Estimates for ideal, clean interfaces

compound; method; remark; interfacial work of separation [J m⁻²]
orthorhombic LiC(101)/trigonal neodymium oxyselenide (01-11) interface; estimated r²SCAN+rVV10; -; 0.95
I4/mcm Zr2Ni(211) on Fm-3m Al(100); estimated r²SCAN+rVV10; -; 3.74
MoSi2-type TaNi2(110)/tetragonal MnIr(112) interface; estimated r²SCAN+rVV10; -; 4.44
tetragonal K2MgH4(001)/cubic platinum diphosphide (100) interface; estimated r²SCAN+rVV10; -; 0.57
hexagonal LaCu2(10-11)/cubic thorium mononitride (111) interface; estimated r²SCAN+rVV10; -; 2.13
Pm-3m CoGa(110) on Fm-3m ErAs(100); estimated r²SCAN+rVV10; -; 1.82
cementite-type Cr3C(011)/tetragonal titanium trialuminide (112) interface; estimated r²SCAN+rVV10; -; 4.6
orthorhombic SrSn(001)/orthorhombic barium carbonate (001) interface; estimated r²SCAN+rVV10; this method failed a lab check: work of separation; 0.79